# A fitted model's guesses

[ML-r2SCAN] NbSn2/CdS(10-10) Schottky contact: interfacial energy = 0.67 J/m2
[ML-r²SCAN+rVV10 with HSE06 band edges] Rb3Sb (P63/mmc), Ba on Rb's site (remark: further charges may be stable): charge-state transition level (+/0) referenced to the VBM = 0.58 eV
[ML-HSE06] strontium zinc sulfide (Sr2ZnS3) (No. 62), aluminum incorporated on the zinc sublattice (AlZn) (remark: further charges may be stable): charge-state transition level (+/0) referenced to the VBM = 3.24 eV
[ML-r2SCAN] Mo2SiO8(1 0 0) slab (No. 5): surface energy per unit area = 0.43 J/m2
[ML-r²SCAN+D3] amorphous Se46As12S42 (remark: a learned potential made the glass): estimated band gap excluding tail states = 1.87 eV
[ML-r2SCAN] Si9O4N7(1 0 0) slab (No. 4): ionization energy = 5.56 eV
[ML-r²SCAN+rVV10] copper vanadium telluride (Cu2VTe3) (No. 12), one tellurium and one copper atom with their lattice sites swapped, charge: 0: defect formation energy E_form of a closely spaced antisite pair = 2.85 eV
[ML-r²SCAN with HSE06 band edges] indium aluminum nitride (In2AlN3) (No. 36), nitrogen on the aluminum site (NAl) (remark: further charges may be stable): charge-state transition level (+/0) referenced to the VBM = 1.79 eV
[ML-GW (G0W0 from r²SCAN)] Na6Zn2NiH2O3F4 (No. 2): estimated bandgap = 4.29 eV
[ML-r²SCAN+U] VZnNiFeO6 (No. 8): shear modulus = 54 GPa
[ML-r2SCAN] intermetallic Cr5Al (No. 65): estimated bandgap = 0.00 eV
[ML-HSE06 + SOC] In0.375Ga0.625P/CdS0.25Se0.75 on GaAs(001) (remark: this method failed a lab check): valence band offset ΔE_v (positive if lower in CdS0.25Se0.75) = 0.27 eV
[ML-r2SCAN] ErNiIr (Imma): ω_p = 3.78 eV
[ML-r²SCAN+rVV10 with HSE06 band edges] P63mc CdBr2(0001) [4H polytype] on P63/mmc LiO(11-20): valence band offset ΔE_v (positive if lower in LiO) = -1.73 eV
[ML-r²SCAN and r²SCAN+rVV10] Ba3SbN (No. 221): static k value = 50.9
[ML-r2SCAN] Sc3CuSb3Si2(20-21) slab (No. 189): surface energy per unit area = 0.69 J/m2
[ML-r2SCAN] Fr3Cs2K6NaPu4O20 (No. 12): hole effective mass m_h* = 8.6 m_e
[ML-PBEsol] scandium zinc phosphide (Sc6ZnP2) (No. 189), (10-11) facet: E_vac − E_F = 3.24 eV
[ML-r²SCAN+rVV10] orthorhombic Nb2B3(111)/cubic Mg2Sn(110) (remark: this method failed a lab check): work of separation (WoS) = 1.94 J/m2
[ML-r2SCAN] YFe2CP(1 3 0) slab (No. 63): E_vac − E_F = 3.77 eV
[ML-RPBE] zirconium tin carbide (Zr4SnC3) (No. 194), (30-31) facet: H adsorption energy (RPBE) = -0.75 eV
[ML-r2SCAN] BeZr on Al2O3 (remark: a learned potential made the glass; this method failed a lab check): Φ_m,eff = 3.64 eV
[ML-r2SCAN] intermetallic Li2VMn3 (No. 51): shear modulus = 36.7 GPa
[ML-r2SCAN] intermetallic Y4ZnSn3 (No. 25): formation energy = -0.75 eV per atom
[ML-HSE06] Se0.44Ge0.36As0.2 glass (remark: a learned potential made the glass): estimated band gap excluding tail states = 1.81 eV
[ML-HSE06 with spin-orbit coupling where it matters, over all directions] Cs2UAs2O9 (No. 59): effective mass of electrons = 26.9 m_e
[ML-HSE06] CsY3Cu4As4O18 (No. 13): estimated bandgap = 2.95 eV
[ML-r2SCAN] Ga0.51Si0.27W0.22Ox glass (remark: a learned potential made the glass): static k value = 7.41
[ML-r²SCAN+rVV10 with HSE06 band edges] orthorhombic NiGe(011) on top of trigonal La2O3(01-11) (remark: this method failed a lab check): Φ_Bn = 2.12 eV
[ML-r²SCAN+rVV10 with HSE06 band edges] CdInPS (R3m, #160), Pr-for-In substitution, defect formation energy minimized over growth conditions (remark: further charges may be stable): E_form (E_F at midgap) = 1.77 eV
[ML-r²SCAN+rVV10] film of Ti(0001) on Ni2Si(100) (Co2Si structure) (remark: this method failed a lab check): interfacial cleavage energy = 4.74 J/m2
[ML-r²SCAN+rVV10 with HSE06 band edges] P-6m2 GaSe(0001) on P42/nmc ZrO2(001): valence band offset ΔE_v (positive if lower in ZrO2) = 3.34 eV